Machine-learning estimates, not calculations

Task: estimate the surrogate r2SCAN+rVV10 result for a film of Fm-3m LaTe (100) on P63/mmc Nb4AlC3 (0001).
Answer: separation work 1.86 J m⁻²

Q: What does surrogate r2SCAN+rVV10 give for a film of Fm-3m LuS (100) on R32 Ni3S2 (10-11)?
A: The separation work is 1.8 J m⁻².

Q: What does surrogate r2SCAN+rVV10 give for a film of Pnma IrGe (001) on Fm-3m PtSn2 (111)?
A: The separation work is 1.76 J m⁻².

Task: estimate the surrogate r2SCAN+rVV10 result for a film of Pa-3 PdSb2 (100) on Fm-3m NaCl (100) (remark: this method failed a lab check: work of separation).
Answer: separation work 0.2 J m⁻²

Task: estimate the surrogate r2SCAN+rVV10 result for a film of P4/mmm CuAu (001) on P63/mmc CuScO2 (10-10) (remark: this method failed a lab check: work of separation).
Answer: separation work 1.53 J m⁻²

Q: What does surrogate r2SCAN+rVV10 give for a film of P63/mmc Os (10-11) on Pm-3m SrHg (111)?
A: The separation work is 2.75 J m⁻².

Task: estimate the surrogate r2SCAN+rVV10 result for Pm-3m SrTiO3(100) on Fm-3m SrSe(100).
Answer: separation work 0.71 J m⁻²

Task: estimate the surrogate r2SCAN+rVV10 result for a film of Im-3m Cs (110) on R-3m B6P (10-11) (remark: this method failed a lab check: work of separation).
Answer: separation work 1.15 J m⁻²

Task: estimate the surrogate r2SCAN+rVV10 result for Sn(100) on Al-ended AlB2(0001) (aluminium diboride structure) (remark: this method has passed no lab check, and failed one on pairs that react).
Answer: ideal work of separation (W_sep) 1.23 J m⁻²

Task: estimate the surrogate r2SCAN+rVV10 result for a film of Cmcm ScSi (111) on Pnnm InS (010) (remark: this method failed a lab check: work of separation).
Answer: separation work 1.64 J m⁻²

Q: What does surrogate r2SCAN+rVV10 give for a film of Cmcm NiB (110) on Im-3m Mo (111)?
A: The separation work is 4.94 J m⁻².

Task: estimate the surrogate r2SCAN+rVV10 result for a Zn (0001)/Nb2O5 (110) stack (remark: this method failed a lab check: a work of adhesion's change between two substrates).
Answer: ideal work of separation (W_sep) 0.68 J m⁻²

Task: estimate the surrogate r2SCAN+rVV10 result for Pm-3m Ti3AlC(100) on Fm-3m KCl(100) (remark: this method failed a lab check: work of separation).
Answer: separation work 0.42 J m⁻²

Q: What does surrogate r2SCAN+rVV10 give for a film of P4/mmm NbRu (110) on I4/mcm TiSb2 (112)?
A: The separation work is 3.11 J m⁻².

Task: estimate the surrogate r2SCAN+rVV10 result for a film of Fd-3m LaNi2 (100) on P-3m1 La2O2S (0001) (remark: this method failed a lab check: work of separation).
Answer: separation work 1.3 J m⁻²

Q: What does surrogate r2SCAN+rVV10 give for Cmcm Nb2B3(010) on P-3m1 Ni2In3(01-11)?
A: The separation work is 2.99 J m⁻².